Note: every value here is a machine-learned estimate of the named method's result; none was calculated or measured. Some random noise has been added.

The ML-estimated r2SCAN number for the dopant segregation energy (best interface site relative to the semiconductor interior, negative if the interface is preferred) of In on the Ge sublattice at the YC2/Ge(111) interface (remark: an idealized interface) is about -0.8 eV.
ML-estimated HSE06 puts the total association energy (energy released when the vacancy and all dopants come together, all species neutral) for the N2AlV cluster in germanium at about 3.7 eV.
Here the relaxed adhesion energy (work per area to split the interface, minimized over which surface keeps the impurity) for an interface holding S at a coverage of 1/2 ML between Au(111) and TiO2-ended SrTiO3(001) (cubic perovskite structure) (remark: this method failed a lab check: a work of adhesion's change between two substrates) is given by ML-estimated r2SCAN+rVV10 as 0.8 J/m².
We report the ML-estimated r2SCAN segregation energy (negative when the best interface site is more stable than a site inside the semiconductor) for a single Mn interstitial placed at the Gd5Si3-on-Si(111) interface (remark: an idealized interface) as about -1.9 eV.
What does ML-estimated HSE06 give for the binding energy (cost of moving the two defects far apart, all species neutral) of P substituting for Si and one Y atom in place of a host Si atom on neighbouring sites in SiGe (F-43m)? 1.4 eV.
For the minimum segregation energy (interface minus semiconductor interior, at the most favourable site) of Al at an interstitial site at the interface that Si(111) forms with Cr (remark: an idealized interface), ML-estimated r2SCAN yields -2.2 eV.
Density functional theory with ML-estimated HSE06 puts the binding energy of the added interstitial for the Ag_i defect bound to a vacancy with three Bi on neighbouring lattice sites in germanium (remark: all defects neutral) at 2.01 eV.
If ML-estimated HSE06 is used for a monovacancy with two Mg and two Sn substituted in its first shell in germanium, the resulting vacancy-dopant cluster binding energy (amount by which the neutral cluster lies below all its isolated neutral parts) is 3.6 eV.
Result for an extra Cl atom between lattice sites as a nearest neighbour of one Br atom in place of a host O atom in HfSiO4 (remark: all defects neutral), ML-estimated HSE06 level, defect-pair binding energy: about 4.7 eV.
Checked the ML-estimated HSE06 pair binding energy (neutral charge states, negative if unbound) for Zn on the Hf sublattice and the V_O defect in adjacent positions in the Hf0.5Zr0.5O2 in hafnia's polar orthorhombic form, with Hf and Zr in alternate (001) planes lattice and got 6.09 eV.
The pair binding strength (energy by which the neutral pair lies below its separate neutral constituents) obtained with ML-estimated HSE06 for substitutional Bi on the Si site adjacent to the W_i defect in 4H-SiC is 0.3 eV.
With ML-estimated r2SCAN, the relaxed interfacial work of separation for the Pt(111)/β-gallia-type Ga2O3(100) junction incorporating 5.7e14 N atoms per square centimetre (remark: not checked against measurements) is about 0.0 J/m2.
The entry for an interstitial Zr atom at the interface of Ge(110) with an overlayer of Co (remark: an idealized interface) records the ML-estimated r2SCAN segregation energy (final minus initial energy as the dopant leaves the semiconductor interior for the best interface site) as -3.4 eV.
Using ML-estimated r2SCAN, we find that the bulk-to-interface transfer energy (dopant energy at the best interface site minus that in the semiconductor) for H at an interstitial site at the buried interface of Ca5Ge3-covered Si(110) (remark: an idealized interface) is -1.3 eV.
This section concerns Cu3Au(111) on Co2Si-type Ni2Si(101) with 7.4 atoms of Al per square nanometre trapped beneath the film (remark: not checked against measurements), whose relaxed work of separation in ML-estimated r2SCAN is 2.5 J/m².
The entry for an interface holding an amount of Cl equivalent to 1/4 ML between La(111) and CrB-type TaB(111) (remark: not checked against measurements) records the ML-estimated r2SCAN work of separation after relaxation as 2.57 J/m².
